# Properties predicted by machine learning

We ran ML-r²SCAN on Zr dissolved in Ag at 600 K and found that its Gibbs free energy of grain boundary segregation is -0.14 eV.
When Sr3P3N7 (P2/c) is calculated with ML-r²SCAN, the static relative permittivity is 12.5.
We ran ML-r2SCAN+rVV10 with HSE06 band edges on orthorhombic LaRh(010)/monoclinic Nb2O5(100) (remark: this method failed a lab check) and found that its electron barrier height is 0.28 eV.
When Sn3Au2Ag4 (C2/m, monoclinic) is calculated with ML-r²SCAN, the shear modulus G is 17.6 GPa.
When carlinite (Tl2S) is calculated with ML-r²SCAN, the shear modulus G is 6.4 GPa.
We ran ML-PBEsol on AuEuGe(011) (Imm2, orthorhombic) and found that its WF is 2.77 eV.
When Cu2Y3As4 (C2/m, monoclinic) is calculated with ML-r²SCAN, the electron-phonon resistivity at 300 K is 53 μΩ-cm.
We ran ML-r²SCAN on a dilute Hf solute in W (Pm-3n) and found that its enthalpy of dissolution of the solute from its elemental form is 0.24 eV.
When AlAs0.25Sb0.75/Zn0.375Cd0.625Se0.625Te0.375 on GaSb(001) is calculated with ML-HSE06 + spin-orbit coupling (remark: this method failed a lab check), the CBO (Zn0.375Cd0.625Se0.625Te0.375 − AlAs0.25Sb0.75) is -0.75 eV.
We ran ML-PBEsol on RhCa3O6 (R-3, rhombohedral) and found that its bulk modulus K is 111 GPa.
We ran ML-r2SCAN with HSE06's shift on amorphous Si58Mo35P7 oxide (remark: a learned potential made the glass; this method failed a lab check) and found that its estimated band gap energy by the Tauc method is 4.31 eV.
When Zn16Al4ScMg12Sr7(11-20) (R-3m, rhombohedral) is calculated with ML-r²SCAN, the surface energy γ is 0.84 J/m².
When PbCs2LiBr5 (Cmc21, orthorhombic) is calculated with ML-r2SCAN+rVV10, the effective mass of a hole (m*_h) is 1.83 mₑ.
When Ba3H2Si2O6(10-11) (R-3m, rhombohedral) is calculated with ML-r²SCAN, the valence band maximum below the vacuum level is 4.51 eV.
When Ru at infinite dilution in Tc (Pm-3n, cubic) is calculated with ML-r²SCAN, the enthalpy of dissolution of the solute from its elemental form is -0.38 eV.
We ran ML-r2SCAN with hybrid band edges on amorphous B2O3 on monolayer MoTe2 (remark: a learned potential made the glass; this method failed a lab check) and found that its CBO (B2O3 − MoTe2) is 3.06 eV.
We ran ML-r2SCAN+rVV10 on a neutral vacancy on the phosphorus sublattice (V_P) in SnBa3P3 (P21/c, monoclinic) (P-rich limit) and found that its formation enthalpy is 2.03 eV.
When Ti24Al3Sn3SbAu (P21/m, monoclinic) is calculated with ML-r²SCAN, the shear modulus G is 59 GPa.
We ran ML-r²SCAN on amorphous Bi39Sn34Ta27 oxide (remark: a learned potential made the glass) and found that its dielectric constant κ (static) is 21.0.
When magnesium-site praseodymium (Pr_Mg) in In4Ti2Mg2Cl2O11 (I4/mmm, tetragonal) is calculated with ML-HSE06 (remark: further charges may be stable; 4f levels left out), the (0/+) level relative to the valence band maximum is 3.64 eV.
When AlH3SiCO3 (R-3, rhombohedral) is calculated with ML-r2SCANh (remark: without LO-TO splitting), the highest Γ-point phonon frequency is 3002 cm^-1.
We ran ML-r²SCAN on amorphous W77Y23 (remark: a learned potential made the glass) and found that its material density is 13.59 g/cm³.
When Co at infinite dilution in fcc Ga is calculated with ML-r²SCAN, the enthalpy of dissolution of the solute from its elemental form is 0.17 eV.
We ran ML-r2SCAN+U on Ni2Ga3VF14 (C2/m, monoclinic) and found that its electron effective mass is 1.74 mₑ.
We ran ML-r2SCAN+rVV10 on LaNaRb2Se4 (P2/m, monoclinic) and found that its effective mass of a hole (m*_h) is 1.64 mₑ.
We ran ML-r2SCANh on Bi4NbYO10 (P-1, triclinic) and found that its electronic part of the relative permittivity (ε_el) is 5.43.
We ran ML-r2SCAN with HSE06's shift on a-Ge0.07Sb0.18P0.1Se0.65 (remark: a learned potential made the glass; this method failed a lab check) and found that its estimated band gap energy by the Tauc method is 1.45 eV.
When Mn6SmGe6 (P3m1, trigonal) is calculated with ML-PBEsol, the electron-phonon resistivity at 300 K is 131 μΩ-cm.
We ran ML-r²SCAN on Si and Zr on each other's sites in SiZrN2 (P4/mmm) (charge: 0) and found that its total energy change on exchanging the positions of two nearby atoms is 0.20 eV.
We ran ML-r2SCAN+rVV10 on a-Ag0.17As0.11Sb0.12Se0.6 (remark: a learned potential made the glass) and found that its ΔE_f is -0.06 eV atom⁻¹.
We ran ML-HSE06 + spin-orbit coupling on the Ga0.375In0.625As/Al0.6875Ga0.3125As0.875P0.125 heterojunction (substrate: In0.3125Al0.6875As(110)) (remark: this method failed a lab check) and found that its VBO (In0.625Ga0.375As − Al0.6875Ga0.3125As0.875P0.125) is 0.46 eV.
When arsenic-site carbon (C_As) in AlCdAsSe (R3m, rhombohedral) is calculated with ML-HSE06 (remark: further charges may be stable), the (−/0) level relative to the valence band maximum is 0.05 eV.